Formula  Space group  Theory  Reflectivity (650 nm) [%]
CaSrNiO4  I4mm  ML-r2SCAN+U  23